Estimated by a model fitted to DFT

We ran surrogate hybrid DFT (HSE06) on the I-S pair (I_O–S_O) in IGZO (space group P2/m) (modeled as an ordered alloy) and found that its complex binding energy (> 0 is attractive) for I_O^+ + S_O^4+ -> (I_O–S_O)^5+ is -0.72 eV. When the B-Fe pair (B_Si–Fe_i) in beta-silicon nitride (space group P63/m) is calculated with surrogate hybrid DFT (HSE06), the complex binding energy (> 0 is attractive) for B_Si^0 + Fe_i^2+ -> (B_Si–Fe_i)^2+ is 2.16 eV. We ran surrogate hybrid DFT (HSE06) on the Hf-Y pair (Hf_Zn–Y_Zn) in B4 zinc(II) oxide and found that its complex binding energy (> 0 is attractive) for Hf_Zn^2+ + Y_Zn^+ + e⁻ -> (Hf_Zn–Y_Zn)^2+ is -0.54 eV. When the Se-O pair (Se_O–O_i) in HZO (space group Pc) (modeled as an ordered alloy) is calculated with surrogate hybrid DFT (HSE06), the complex binding energy (> 0 is attractive) for Se_O^0 + O_i^2- -> (Se_O–O_i)^2- is 0.55 eV. We ran ML-estimated hybrid DFT (HSE06) on Fe on Al's site next to P on N's site in wurtzite AlN (space group P63mc) and found that its complex binding energy (> 0 is attractive) for Fe_Al^0 + P_N^2+ -> (Fe_Al–P_N)^2+ is 1.12 eV. When Mo on Ga's site next to W on Ga's site in beta-Ga2O3 (space group C2/m) is calculated with surrogate hybrid DFT (HSE06), the complex binding energy (> 0 is attractive) for Mo_Ga^0 + W_Ga^+ -> (Mo_Ga–W_Ga)^+ is 0.05 eV. We ran ML-hybrid DFT (HSE06) on the N-Zn pair (N_O–Zn_La) in A-type lanthanum(III) oxide and found that its complex binding energy (> 0 is attractive) for N_O^5+ + Zn_La^- -> (N_O–Zn_La)^4+ is 2.54 eV. When Pd incorporated on the Si sublattice adjacent to interstitial vanadium in 4H-silicon carbide is calculated with estimated hybrid DFT (HSE06), the complex binding energy (> 0 is attractive) for Pd_Si^2- + vanadium_i^0 -> (Pd_Si–vanadium_i)^2- is 1.38 eV. When the Li-H pair (Li_Mo–H_i) in 2H-molybdenum(IV) sulfide is calculated with surrogate hybrid DFT (HSE06), the complex binding energy (> 0 is attractive) for Li_Mo^2- + H_i^+ -> (Li_Mo–H_i)^- is 1.78 eV. We ran ML-predicted hybrid DFT (HSE06) on Mn on Ga's site next to a vacancy of Ga in zinc-blende GaP (space group F-43m) and found that its complex binding energy (> 0 is attractive) for Mn_Ga^- + V_Ga^0 -> (Mn_Ga–V_Ga)^- is 0.46 eV. We ran estimated hybrid DFT (HSE06) on interstitial Fe next to interstitial H in θ-Al2O3 (space group C2/m) and found that its complex binding energy (> 0 is attractive) for Fe_i^2+ + H_i^+ -> (Fe_i–H_i)^3+ is -0.95 eV. When the As-Cr pair (As_Mg–Cr_i) in B1 magnesia is calculated with surrogate hybrid DFT (HSE06), the complex binding energy (> 0 is attractive) for As_Mg^+ + Cr_i^+ -> (As_Mg–Cr_i)^2+ is 0.62 eV.